Estimated by a model fitted to DFT

surrogate r2SCAN+rVV10 predicts that Im-3m Ta(111) on P4/mmm TiAl(001) has a work of separation of 4.2 J/m².

surrogate r2SCAN+rVV10 predicts that hexagonal Mg (0001) on top of orthorhombic CaBr2 (010) (remark: this method failed a lab check: work of separation) has a work of separation of 0.1 J/m².

surrogate r2SCAN+rVV10 gives tetragonal TiAl (101) on top of rhombohedral Al2O3 (11-23) (remark: this method failed a lab check: work of separation) a work of separation of 2.1 J/m².

surrogate r2SCAN+rVV10 gives cubic TiW (110) [bcc (110)] on top of rhombohedral RbNdS2 (10-14) (remark: this method failed a lab check: work of separation) a work of separation of 1.3 J/m².